Estimates, from a fitted model

For each compound: ML-estimated bandgap [eV]; ML-estimated energy of formation [eV per atom]; ML-estimated bulk modulus K [GPa]
Li2Sn0.85Ge0.15TeSe6 | 1.5 -0.55 26.1
aluminum rubidium selenide AlRbSe2 | 3.5 -1.4 19.1
Rb2Hg2PtCl8 | 2.8 -1.2 16.4
PbS2 (lead disulfide) (space group Pa-3) | 1.1 -0.36 55
KMg4P3 | 1.9 -0.8 38.9
I2 S2 Zn3 | 3.4 -0.9 28.0
As1 Cs3 Nb2 S11 | 2.0 -0.9 16.8
calcium magnesium phosphide Ca2MgP2 | 2.1 -1.2 53
Na2 Se5 Si2 | 2.9 -0.9 19.6
Sb2Se0.15S2.85 | 1.6 -0.28 27.9
rubidium titanium selenide Rb2TiSe3 (space group Cmcm) | 1.4 -1.4 20.8
As1 K1 S4 Se1 Sn1 | 2.1 -0.59 18.3
Pb0.3P0.7 (space group Fm-3m) | 0.72 -0.06 36.6
TiBr0.96NCl0.04 | 1.4 -1.5 42.5
KZn2BCl0.1Br1.9O3 | 6.0 -2.0 27.4
Bi2Se2.7O0.3 | 0.44 -0.36 48.5
Ge1 Na4 Se4 | 2.5 -1.1 22.6
Co1 F4 Hg3 O2 | 2.8 -1.4 85
potassium bismuth bromide K3Bi2Br9 | 2.6 -1.3 13.8
As0.3P0.7 | 0.18 -0.03 29.3
titanium vanadium oxide Ti0.96V0.04O2 | 3.1 -3.2 207
Be2 C1 O4 (space group R-3) | 7.8 -2.4 95
C1 F3 | 8.6 -1.7 6.6
indium gallium antimonide In0.25Ga0.75Sb | 0.51 -0.19 53
As1 Rb3 Se11 Ta2 | 1.5 -0.80 18.2
Ag2 O4 Si1 Sr1 | 2.5 -2.1 95
Na6AsS5Cl | 2.8 -1.2 25.5
Cd2 Ge3 O8 | 3.7 -1.8 158
Cs4InSb3Se7 | 1.7 -0.8 16.5
Bi1 Cl1 Pb1 S2 | 1.4 -0.66 40.7
Ge6 H12 S24 Zn6 | 3.3 -0.55 32.3
Cl1 Hg1 Mn1 S1 (space group Pbam) | 2.4 -0.9 33.6